At the ML-r2SCAN+rVV10 with HSE06 band edges level, P4/mmm MnPt(101) on I4/mmm Ba4As2O(001) (remark: this method failed a lab check) shows an electron barrier of 0.1 eV.
At the ML-r2SCAN+rVV10 with HSE06 band edges level, an Ag (111) contact to PtO2 (110) (remark: this method failed a lab check) shows an electron barrier of 1.0 eV.
According to ML-r2SCAN+rVV10, melt-quenched amorphous aluminum zirconium oxide (Zr/(Al+Zr) = 0.25) (remark: a learned potential made the glass) has a Young's modulus of 152 GPa.
According to ML-hybrid DFT (HSE06), a Ga interstitial (Ga_i) in ordered In0.5Ga0.5N (#26) (remark: further charges may be stable) has a transition level above valence band (+1/0) of 1.6 eV.
According to ML-DFT (r2SCAN), an Y electrode on a-Al2O3 (remark: a learned potential made the glass; this method failed a lab check) has an effective work function of 3.4 eV.
At the ML-DFT (r2SCAN) level, Sn15Os3O14 (tin osmium oxide) (#8) shows a bulk modulus of 66 GPa.
According to ML-r2SCAN+rVV10, 2L-TaTe2 (remark: this method failed a lab check) has a work of separation of 0.41 J/m².
According to ML-r2SCAN+rVV10, a (0 1 0)-oriented surface of ordered Ca3Zr0.5Ti1.5O7 (#29) has a surface energy of 1.3 J/m².
According to ML-r2SCAN and r2SCAN+rVV10, Al2Te5 (Cmc21) has a static permittivity of 24.
According to ML-r2SCAN+rVV10 with HSE06 band edges, monolayer MoSe2 supported on Cd (10-10) (remark: this method failed a lab check) has an electron barrier of 0.5 eV.
At the ML-r2SCAN+rVV10 level, C28H22N4O2 (#2) shows a mean electron mass of 5 electron masses.
According to ML-DFT (r2SCAN), a solid solution of lithium in copper at a temperature of 500 K has a free energy of segregation to grain boundaries of -0.3 eV.
At the ML-r2SCAN+rVV10 level, CuZn (110) on rutile-structured SiO2 (110) (remark: this method failed a lab check) shows a work of separation of 0.8 J/m².
At the ML-r2SCAN+rVV10 level, F-43m BeTe(110) on I4/mmm SrO2(001) (remark: this method failed a lab check) shows a work of separation of 0.3 J/m².
At the ML-r2SCAN+rVV10 with HSE06 band edges level, monolayer SnSe supported on NbN (100) (remark: this method failed a lab check) shows an electron barrier of 0.3 eV.
According to ML-r2SCAN+U+rVV10, a (2 1 0)-oriented surface of Cu2ThO4 (copper thorium oxide) (#134) has a surface energy of 1.4 J/m².
At the ML-r2SCAN+rVV10 level, Rh(111) on BaO-ended BaSnO3(001) (cubic perovskite structure) (remark: this method failed a lab check) shows a work of separation of 0.9 J/m².
At the ML-DFT (r2SCAN) level, La2ScPd9 intermetallic (#123) shows a shear modulus of 50 GPa.
At the ML-vdW-DF3-opt2 level, TaPtS (tantalum platinum sulfide) (#129) shows a predicted band gap of 0.0 eV.
At the ML-r2SCAN and r2SCAN+rVV10 level, Si3BP5 (#2) shows a static permittivity of 12.
According to ML-hybrid DFT (HSE06), Ca2InN (calcium indium nitride) (#11) has a predicted band gap of 0.0 eV.
According to ML-DFT (r2SCAN), La4Cu6Si5Ni4Ag (#115) has a shear modulus of 41 GPa.
According to ML-r2SCAN+rVV10, without spin-orbit coupling, averaged at 300 K, over all directions, FrSc6PSe12 (#8) has a mean hole mass of 1.0 mₑ.
According to ML-DFT (r2SCAN), Sr2Ga2O5 (strontium gallium oxide) (#55) has a mean electron mass of 0.4 electron masses.